Surrogate-model predictions for known or invented materials:

| formula | functional | remark | result |
|---|---|---|---|
| P212121 GeF2(100) on Fm-3m Rb2TeCl6(100) | ML-r2SCAN+rVV10 with HSE06 band edges | - | ΔE_v (GeF2 relative to Rb2TeCl6) -1.0 eV |
| rhombohedral Ba3V2O8 (0001) on top of rhombohedral Bi2Te3 (0001) | ML-r2SCAN+rVV10 with HSE06 band edges | - | ΔE_v (Ba3V2O8 relative to Bi2Te3) -0.6 eV |
| monoclinic Ba2TiO4 (001) on top of trigonal SiO2 (10-10) | ML-r2SCAN+rVV10 with HSE06 band edges | - | ΔE_v (Ba2TiO4 relative to SiO2) 2.1 eV |
| R-3m TlBiTe2(01-12) on F-43m AlAs(110) | ML-r2SCAN+rVV10 with HSE06 band edges | - | ΔE_v (TlBiTe2 relative to AlAs) 0.4 eV |
| orthorhombic SrSnO3 (010) on top of tetragonal SnO2 (100) | ML-r2SCAN+rVV10 with HSE06 band edges | - | ΔE_v (SrSnO3 relative to SnO2) 0.3 eV |
| triclinic HfZrO4 (001) [baddeleyite (001)] on top of tetragonal AgTcO4 (001) | ML-r2SCAN+rVV10 with HSE06 band edges | - | ΔE_v (HfZrO4 relative to AgTcO4) -0.2 eV |
| cubic Mg2Sn (110) on top of orthorhombic Si2N2O (110) | ML-r2SCAN+rVV10 with HSE06 band edges | - | ΔE_v (Mg2Sn relative to Si2N2O) 3.5 eV |
| P63/mmc GaS(0001) on Fd-3m Ge(100), fit 2 | ML-r2SCAN+rVV10 with HSE06 band edges | - | ΔE_v (GaS relative to Ge) -1.7 eV |
| cubic FeS2 (100) on top of TiO2 (112) [I4_1/amd] | ML-r2SCAN+rVV10 with HSE06 band edges | - | ΔE_v (FeS2 relative to TiO2) 1.9 eV |
| trigonal MgCl2 (0001) on top of orthorhombic AlGaN2 (100) [wurtzite (11-20)], coincidence cell 2 | ML-r2SCAN+rVV10 with HSE06 band edges | - | ΔE_v (MgCl2 relative to AlGaN2) -2.6 eV |
| P63mc CdSe(10-10) on P-421m AgYTe2(001) | ML-r2SCAN+rVV10 with HSE06 band edges | - | ΔE_v (CdSe relative to AgYTe2) -0.8 eV |
| tetragonal InGaAs2 (100) [zincblende (110)] on top of tetragonal CdZnTe2 (100) [zincblende (110)] | ML-r2SCAN+rVV10 with HSE06 band edges | - | ΔE_v (InGaAs2 relative to CdZnTe2) 0.3 eV |
| rhombohedral Ca2AsI (0001) on top of orthorhombic SiS2 (110) | ML-r2SCAN+rVV10 with HSE06 band edges | - | ΔE_v (Ca2AsI relative to SiS2) 1.9 eV |
| cubic MnSe (100) on top of trigonal La2O3 (0001) | ML-r2SCAN+rVV10 with HSE06 band edges | - | ΔE_v (MnSe relative to La2O3) 2.6 eV |
| cubic AlP (110) on top of monoclinic Cu2SiS3 (010) | ML-r2SCAN+rVV10 with HSE06 band edges | - | ΔE_v (AlP relative to Cu2SiS3) -0.6 eV |
| cubic KCl (110) on top of cubic CeO2 (110) | ML-r2SCAN+rVV10 with HSE06 band edges | - | ΔE_v (KCl relative to CeO2) -0.6 eV |
| cubic LiCl (100) on top of cubic BP (100) | ML-r2SCAN+rVV10 with HSE06 band edges | - | ΔE_v (LiCl relative to BP) -2.2 eV |
| rhombohedral Ga3PO7 (11-20) on top of orthorhombic RuSb2 (101) | ML-r2SCAN+rVV10 with HSE06 band edges | - | ΔE_v (Ga3PO7 relative to RuSb2) -3.3 eV |
| orthorhombic KNbO3 (010) on top of orthorhombic BiGaO3 (001) | ML-r2SCAN+rVV10 with HSE06 band edges | - | ΔE_v (KNbO3 relative to BiGaO3) -1.1 eV |
| hexagonal MoTe2 (0001) on top of cubic C (111) | ML-r2SCAN+rVV10 with HSE06 band edges | - | ΔE_v (MoTe2 relative to C) 1.0 eV |
| Cmcm Gd3NbO7(100) on Fm-3m PbSe(110) | ML-r2SCAN+rVV10 with HSE06 band edges | 4f levels left out | ΔE_v (Gd3NbO7 relative to PbSe) -3.0 eV |
| Cmcm BaPdS2(010) on P-3m1 MgO2H2(0001) | ML-r2SCAN+rVV10 with HSE06 band edges | - | ΔE_v (BaPdS2 relative to MgO2H2) 2.6 eV |
| cubic Si (100) on top of tetragonal CuGaSe2 (110) | ML-r2SCAN+rVV10 with HSE06 band edges | - | ΔE_v (Si relative to CuGaSe2) 0.4 eV |
| Pnma Na2S5(110) on P-4m2 InGaAs2(100) [zincblende (110)] | ML-r2SCAN+rVV10 with HSE06 band edges | - | ΔE_v (Na2S5 relative to InGaAs2) -1.2 eV |